Surrogate-model predictions

rutile GeO2 (#136), germanium-vacancy-assisted migration of germanium-site indium, q = -5; ML-predicted DFT-r2SCAN; migration barrier 2.51 eV
hexagonal La2O3 (#164), phosphorus atom occupying an oxygen lattice site neighboring vanadium in an interstitial position; ML-predicted DFT-HSE06 (remark: shallow levels aren't counted); Ec − ε(4+/2+) 2.99 eV
Si, silicon-vacancy-assisted migration of silicon-site bismuth, q = -2; ML-estimated DFT-r2SCAN; migration barrier 1.8 eV
hexagonal BN, zinc atom occupying a boron lattice site neighboring cobalt in an interstitial position; ML-estimated DFT-HSE06; binding energy Eb (neutral defects, > 0 is attractive) 4.85 eV
4H-SiC (#186), magnesium atom occupying a silicon lattice site neighboring a silicon antisite on the carbon site; ML-estimated DFT-HSE06; binding energy Eb (Fermi energy at the valence band edge, > 0 is attractive) 3.01 eV
GaAs, tantalum hopping between interstitial positions, q = +1; ML-estimated DFT-HSE06; migration barrier 1.69 eV
β-Si3N4, lithium atom occupying a silicon lattice site neighboring hydrogen in an interstitial position; estimated DFT-HSE06; binding energy Eb (Li_Si^{×} + H_i^{•} ⇌ (Li_Si-H_i)^{•}, > 0 is attractive) 1.27 eV
2H-MoS2, barium atom occupying a molybdenum lattice site neighboring an yttrium atom occupying a molybdenum lattice site; ML-estimated DFT-HSE06; binding energy Eb (Ba_Mo′ + Y_Mo′ ⇌ (Ba_Mo-Y_Mo)′′, > 0 is attractive) 0.55 eV
HfO2 (Pca21), Se migration by the interstitial mechanism, polar orthorhombic, charge 0; ML-estimated DFT-r2SCAN; migration barrier 1.08 eV
diamond-cubic Ge (Fd-3m), Zn on Ge's site next to interstitial Fe; ML-DFT-HSE06; binding energy Eb (Zn_Ge′′ + Fe_i^{•} + h⁺ ⇌ (Zn_Ge-Fe_i)^{×}, > 0 is attractive) 1.03 eV
MgO, titanium atom occupying a magnesium lattice site neighboring iron in an interstitial position; estimated DFT-HSE06; binding energy Eb (Ti_Mg^{••} + Fe_i^{••} ⇌ (Ti_Mg-Fe_i)^{••••}, > 0 is attractive) -1.6 eV
AlN, cadmium atom occupying an aluminum lattice site neighboring the nitrogen self-interstitial; ML-predicted DFT-HSE06; binding energy Eb (Cd_Al^{×} + N_i^{•} ⇌ (Cd_Al-N_i)^{•}, > 0 is attractive) 1.18 eV
2H-WSe2 (P63/mmc), Re on W's site next to W on Se's site; ML-estimated DFT-HSE06 (remark: shallow levels aren't counted); ε(+/0) − Ev 0.89 eV
zinc-blende SiGe (F-43m), vacancy of Ge next to interstitial Cu, an ordered alloy; ML-DFT-HSE06; binding energy Eb (V_Ge^{×} + Cu_i^{•} ⇌ (V_Ge-Cu_i)^{•}, > 0 is attractive) 1.28 eV
corundum (Al2O3), tellurium atom occupying an oxygen lattice site neighboring a zirconium atom occupying an aluminum lattice site; ML-predicted DFT-HSE06 (remark: shallow levels aren't counted); ε(5+/4+) − Ev 0.2 eV
alpha-quartz SiO2 (#154), scandium atom occupying a silicon lattice site neighboring sodium in an interstitial position; ML-predicted DFT-HSE06; binding energy Eb (Sc_Si′ + Na_i^{•} ⇌ (Sc_Si-Na_i)^{×}, > 0 is attractive) 1.32 eV